Estimates, from a fitted model

# ML-estimated ion-clamped dielectric constant; ML-estimated thermal expansion coefficient α [10⁻⁶/K]; ML-estimated bulk modulus K [GPa]; ML-estimated band gap [electron volts]; ML-estimated enthalpy of formation [eV/atom]
Y6Lu4Ir4O23 = 6.1 7.8 165 0.66 -2.94
GdTe3Br3Cl12 = 4.06 28 13.3 3.02 -1.04
Cl3NaNi (space group Pm-3m) = 2.92 27 25.9 3.41 -1.44
Fe0.93Cu0.07Cr2S4 = 11.7 10 85 1.00 -0.73
MnCo2SO6 = 3.27 10 82 3.66 -1.63
Tm3Al2As5 = 10.6 10 76 1.04 -1.14
Li5YSe4 = 4.88 21 39.3 3.04 -1.62
BaEuCoO4 (space group I4/mmm, #139) = 5.3 11 114 1.83 -2.64
Al2FeCoO6 = 4.37 7.6 202 2.06 -2.48